Machine-learning estimates, not calculations

When an extra, interstitial Na atom beside an O_N substitution in β-Si3N4 is calculated with ML-estimated HSE06, the pair binding energy for a Fermi level at the conduction band's bottom is 1.06 eV.

We ran estimated HSE06 on Sb on the In site beside a Nb_In substitution in crystalline InGaZnO4, with Ga and Zn ordered in rows (remark: shallow levels aren't counted) and found that its +4/+3 ionization level above the VBM is 2.84 eV.

When a complex of substitutional Ca on the Si sublattice and the Si vacancy in alpha-quartz SiO2 is calculated with ML-HSE06 (remark: shallow levels aren't counted), the transition level above valence band (-4/-6) is 6.42 eV.

When Li substituting for Ga next to a V_Ga vacancy in monoclinic Ga2O3 is calculated with estimated HSE06, the binding energy (positive if they attract) (Li_Ga(-2) + v_Ga(+1) → Li_Ga–v_Ga(-1)) is 1.05 eV.

We ran estimated r2SCAN on Mn on C moving with a neighbouring V_C with charge 0 in SiC (P63mc) (4H) and found that its energy barrier for diffusion (excluding formation) is 4.6 eV.

When Si-site Zr with an adjacent Si vacancy in CoSi2 (fluorite-type) is calculated with ML-estimated r2SCAN, the migration energy is 2.07 eV.

When Ag on interstitial sites carrying total charge 0 in HfZrO4 (Pc) (ordered ferroelectric) is calculated with estimated r2SCAN, the long-range migration barrier is 1.21 eV.

When interstitial Bi [+3] in tetragonal ZrO2 is calculated with surrogate HSE06, the long-range migration barrier is 2.08 eV.

When Mo_i^+2 in ZnTe (F-43m) (zinc-blende) is calculated with surrogate r2SCAN, the migration barrier is 1.1 eV.

When Sn occupying one Mg site directly beside F occupying one O site in MgO (Fm-3m) is calculated with estimated HSE06, the fixed-charge binding energy (q = -1) is 1.53 eV.

We ran ML-predicted HSE06 on substitutional Nb on the Hf site paired with a single P atom replacing Hf at nearest-neighbour distance in polar orthorhombic HfO2 (Pca21) and found that its binding energy (Fermi level at the host's own trapped hole's level) is 0.36 eV.

When Te on Ge's site next to interstitial Cr in diamond-cubic Ge is calculated with ML-predicted HSE06, the binding energy (positive if they attract) (Te_Ge(+2) + Cr_i(0) + e⁻ → Te_Ge–Cr_i(+1)) is 0.49 eV.

When the +4 state of the C interstitial in CdTe (zinc-blende) is calculated with estimated HSE06, the migration barrier is 1.32 eV.

We ran ML-estimated HSE06 on the Fe_i-Na_i pair in diamond cubic Si (Fd-3m) and found that its binding energy of the pair in charge state +1 is 0.15 eV.

When a vacancy on the Ga sublattice next to substitutional La on the Ga site in zinc-blende GaAs (F-43m) is calculated with ML-estimated HSE06, the reaction energy gain for La_Ga(0) + v_Ga(-3) → La_Ga–v_Ga(-3) is 0.46 eV.

When K migration by the interstitial mechanism in BN (P63/mmc) (hexagonal, charge +1) is calculated with ML-predicted r2SCAN, the diffusion barrier is 0.29 eV.

We ran ML-HSE06 on a missing Ga atom beside P in place of one Ga atom in zinc-blende GaSb (remark: shallow levels aren't counted) and found that its transition level above valence band (0/-1) is 0.1 eV.

When a single Si atom replacing Ga with one Cl atom in place of a host N atom as its nearest neighbour in hexagonal GaN is calculated with ML-HSE06, the binding energy, neutral complex from neutral partners is 0.13 eV.

We ran ML-HSE06 on a nearest-neighbor pair of K replacing a B atom and Cl on the As site in zinc-blende BAs and found that its energy released by the reaction Cl_As(+1) + K_B(0) → Cl_As–K_B(+1) is 2.31 eV.

We ran ML-predicted HSE06 on the In_Y-Zn_Y pair in bixbyite Y2O3 (remark: shallow levels aren't counted) and found that its transition level for -1/-3 relative to the VBM is 5.33 eV.

We ran ML-predicted HSE06 on a complex of boron at an aluminum site and lithium in place of one aluminum atom in α-Al2O3 (remark: shallow levels aren't counted) and found that its depth of the -1/-2 level below the CBM is 6.1 eV.

We ran ML-HSE06 on vanadium in an interstitial position next to substitutional vanadium on the Ge site in zinc-blende Si0.5Ge0.5 (chemically ordered alloy) and found that its Eb (positive if bound) for (vanadium_Ge–vanadium_i)^{•} formed from vanadium_Ge′ + vanadium_i^{••} is 1.33 eV.

We ran estimated HSE06 on a vacancy of As next to interstitial Li in zinc-blende AlAs (F-43m) and found that its binding energy for v_As(+1) + Li_i(+1) → v_As–Li_i(+2) is 0.19 eV.

When Co atom at an interstitial site in charge state +1 in Y3Al5O12 (garnet) is calculated with ML-predicted r2SCAN, the migration energy is 0.65 eV.